| Compound | Symmetry | Theory | Atomisation energy per atom including spin-orbit effects [eV atom⁻¹] |
|---|---|---|---|
| Y$_2$Ir$_5$InB$_2$ (yttrium iridium indium boride) | P4/mbm, no. 127 | ML-r²SCAN | 6.2 |
| HfLi$_2$Ag$_5$ intermetallic | I4/mmm, no. 139 | ML-r²SCAN | 3.1 |
| Ba$_5$Li$_3$Au$_2$O$_{10}$ (barium lithium gold oxide) | P1, no. 1 | ML-r²SCAN | 4.6 |
| Te$_2$P$_3$S$_{12}$F$_{15}$ | Ibca, no. 73 | ML-r2SCAN+rVV10 | 3.6 |
| Ta$_4$MnRu$_3$ intermetallic | Pmmm, no. 47 | ML-r²SCAN | 6.8 |
| ScLiSb (scandium lithium antimonide) | P-6m2, no. 187 | ML-r²SCAN | 3.5 |
| Sr$_5$Cd$_2$Sb$_4$O$_2$ | C2/m, no. 12 | ML-r2SCAN+rVV10 | 3.8 |
| La$_7$Li$_2$Te$_2$ (lanthanum lithium telluride) | Imm2, no. 44 | ML-r²SCAN | 3.8 |
| Sr$_2$Pd$_5$Ir$_5$ intermetallic | Pmmm, no. 47 | ML-r²SCAN | 4.9 |
| Sn$_3$Te (tin telluride) | Pmmn, no. 59 | ML-r2SCAN+rVV10 | 3.0 |
| Mg$_3$Pt$_{12}$Sr intermetallic | P4/mmm, no. 123 | ML-r²SCAN | 4.9 |
| Sc$_6$GaBi$_2$Se$_3$ (scandium gallium bismuth selenide) | C2/m, no. 12 | ML-r²SCAN | 4.4 |